1. RhS2 in Pnma, no. 62: ML-DFT-HSE06 electronic permittivity 14
2. K3NaSm4S8 in Pmn21, no. 31: ML-DFT-r2SCAN electronic permittivity by r2SCAN 4.8
3. LaSeF in P4/nmm: ML-DFT-r2SCAN electronic permittivity 5.8
4. Nb9PbF26 in C2/c: ML-DFT-HSE06 electronic permittivity 3.3
5. Cs2GaAlSe4 in I-42m, no. 121: ML-DFT-r2SCAN electronic permittivity 4.4
6. VCr2MoPO10 in P-1, no. 2: ML-r2SCAN+U and HSE06 electronic permittivity 4.7
7. CaMgPd2O6 in P1, no. 1: ML-DFT-r2SCAN electronic permittivity by r2SCAN 8.0
8. Ca2PtO4 in Pbam, no. 55: ML-DFT-HSE06 electronic permittivity 4.5
9. Ba3PO2N2F in C2/c, no. 15: ML-DFT-HSE06 electronic permittivity 3.6
10. NaAsF6 in Fm-3m, no. 225: ML-DFT-r2SCAN electronic permittivity by r2SCAN 1.9
11. HfW3Cl10 in Pnnm, no. 58: ML-r2SCAN+rVV10 and PBEsol+U electronic permittivity 4.0
12. LaSc3Al12N16 in R-3m, no. 166: ML-DFT-r2SCAN electronic permittivity by r2SCAN 5.5